Machine-learning estimates, not calculations

{"compound": "film of Ti3B4 (001) [Immm] on NiSb (10-10) [P63/mmc]", "method": "ML-predicted r2SCAN+rVV10", "work of separation [J/m²]": 2.42}
{"compound": "film of GdAlO3 (001) [Pnma] on ScTaO4 (110) [P2/c]", "method": "ML-predicted r2SCAN+rVV10", "work of separation [J/m²]": 2.41}
{"compound": "film of TlInSe2 (100) [I4/mcm] on SnSe (100) [Pnma]", "method": "ML-predicted r2SCAN+rVV10", "work of separation [J/m²]": 0.26}
{"compound": "C2/m Ni3Sn4(100) on P63/mmc Ti3SiC2(0001)", "method": "ML-predicted r2SCAN+rVV10", "work of separation [J/m²]": 3.83}